ML-DFT (r2SCAN) gives Na2Ho2Al2TeO10 in P2_1/c, #14 an ε(0) of 11.
ML-DFT (r2SCAN) predicts that the (20-1) face of La2AgAl3 in Cm, #8 has a surface formation energy of 0.9 J/m^2.
ML-hybrid DFT (HSE06) predicts that ZrOSCl6 in P2_1/c, #14 has an estimated band gap E_g of 4.4 eV.
ML-DD-RSH-CAM gives S on Cl's site in AuCl in I41/amd (remark: further charges may be stable) a (0/1-) charge transition level above the VBM of 1.7 eV.
an ML model of a learned potential gives amorphous Ta55Si37Pr8 oxynitride with 40% N a density of 6.0 g cm⁻³.
ML-DFT (r2SCAN) predicts that Cs2FrHHfO4 in P-1, #2 (temperature: 300) has a Tr(κ_L)/3 of the isotopically pure material at 300 K (BTE, r2SCAN functional) of 0.5 W m-1 K-1.
ML-DFT (r2SCAN) gives the (231) surface of HgMo4 in I4/m a surface formation energy of 2.1 J/m^2.
ML-r2SCAN+rVV10 gives RaTi4O9 in Pmmn, #59 an estimated band gap E_g of 3.2 eV.
ML-hybrid DFT (HSE06) gives ScSb3Te6 in C2/c an estimated band gap E_g of 1.0 eV.
ML-r2SCAN+rVV10 predicts that Zr2SnO5 in P2_1/m, #11 (remark: without LO-TO splitting) has a maximum zone-center phonon frequency (no LO-TO splitting) of 757 cm⁻¹.
ML-r2SCAN+rVV10 with HSE06 band edges predicts that the SnO2(101) (rutile structure)/Li(110) interface has an electron injection barrier of -0.5 eV.
ML-DFT (r2SCAN) gives the (11-1) face of NaLa3GeS3 in P2_1/m, #11 a surface formation energy of 0.6 J/m^2.
ML-DFT (r2SCAN) gives the (10-10) face of TaIn6Al in R-3m, #166 a surface formation energy of 0.7 J/m^2.
ML-r2SCAN+U and PBEsol+U predicts that Sr3MgMnO6 in C2/c, #15 has an ε(0) of 14.
ML-DFT (r2SCAN) predicts that La3Ce3HfIn in R3m, #160 has a ħω_p of 2.3 eV.
ML-DFT (r2SCAN) gives CuCo2Te2 in P-3m1, #164 a heat of formation of 0.1 eV atom⁻¹.
ML-r2SCAN+U predicts that Pu2MgMnAs2O10 in P2_1/c, #14 has an estimated band gap E_g of 1.4 eV.
ML-r2SCAN+rVV10 predicts that the LiGaO2(010) (β-NaFeO2 structure)/Cr(110) interface (remark: this method failed a lab check) has a W_sep of 2.2 J/m^2.
ML-r2SCAN+rVV10 with HSE06 band edges predicts that FePt(001) [P4/mmm]/Ge3N4(10-10) [P31c] (remark: this method failed a lab check) has an electron injection barrier of 1.6 eV.
ML-r2SCAN+rVV10 predicts that a RuO2(110) contact to monolayer HfSe2 has an unrelaxed work of separation W_sep of 0.3 J/m^2.
ML-HSE06+SOC predicts that the MgS0.8125Te0.1875/In0.875Ga0.125As heterojunction grown on In0.75Al0.25As(001) (remark: this method failed a lab check) has a CBO (In0.875Ga0.125As − MgS0.8125Te0.1875) of -1.4 eV.
ML-r2SCAN+rVV10 predicts that the TaSi2(11−21) (C40 structure)/Ca(111) interface (remark: this method failed a lab check) has a W_sep of 2.1 J/m^2.
ML-r2SCAN+rVV10 predicts that amorphous Si–Zn–In–O (22.4 at.% Si, 9 at.% Zn, 6 at.% In and 62.7 at.% O) (remark: a learned potential made the glass) has a density of 3.6 g cm⁻³.
ML-r2SCAN+rVV10 predicts that amorphous Sb47Si28Zn25 oxide (remark: a learned potential made the glass) has a density of 4.8 g cm⁻³.
ML-DFT (r2SCAN) gives Ag2CaSnTe4 in I-42m, #121 (temperature: 300) a Tr(κ_L)/3 of the isotopically pure material at 300 K (BTE, r2SCAN functional) of 0.5 W m-1 K-1.
ML-r2SCAN+rVV10 gives a Cd(10-10) contact to monolayer PtS2 an unrelaxed work of separation W_sep of 0.5 J/m^2.
ML-DFT (r2SCAN) gives Na2O2 in P63/mmc an orientation-averaged linear expansion coefficient α(300 K) of 27 ×10⁻⁶ K⁻¹.
ML-r2SCAN+rVV10 predicts that the TiSi-terminated Ti5Si3(10−11) (Mn5Si3 structure)/Rh(111) interface (remark: this method failed a lab check) has a W_sep of 5.0 J/m^2.
ML-HSE06+SOC predicts that In0.6875Al0.3125P/Al0.6875Ga0.3125Sb on GaSb(001) (remark: this method failed a lab check) has a VBO (In0.6875Al0.3125P − Al0.6875Ga0.3125Sb) of -0.6 eV.
ML-r2SCAN+rVV10 with HSE06 band edges gives Au(100) [Fm-3m]/KMgF3(100) [Pm-3m] (remark: this method failed a lab check) an electron injection barrier of 4.9 eV.
ML-DFT (r2SCAN) gives the (010) face of double perovskite Sr2LuBiO6 a surface formation energy of 1.3 J/m^2.
ML-DFT (r2SCAN) gives MgNi6In8 in R-3, #148 a shear modulus G of 53 GPa.